Estimates only: a machine-learned model predicted what each named method would give, and no value below is a calculation or measurement. Some random noise has been added.

ML-HSE predicts the pairing energy (neutral defects, > 0 is attractive) for Fe on Ge's site next to Se on Si's site in zinc-blende SiGe (F-43m, an ordered alloy) to be 1.9 eV.
The ML-HSE number for the binding energy (positive if they attract) (between neutral defects) of the Cr-Na pair (Cr<sub>i</sub>–Na<sub>i</sub>) in elemental silicon-I is about 0.7 eV.
This section concerns the NiAl(110)/MoB(110) junction incorporating P at 6.3 atoms per nm² (remark: this method has passed no lab check, and failed one on pairs that react), whose relaxed work of separation (cost per unit area of detaching the film, with the impurity on the more favourable face) in ML-r2SCAN+rVV10 is 2.0 J/m^2.
Using ML-r²SCAN, we find that the solute segregation energy (energy with the dopant at its preferred interface site less that with it in the semiconductor) for As substituting for Si where VGe2 meets Si(111) (remark: an idealized interface) is about -0.69 eV.
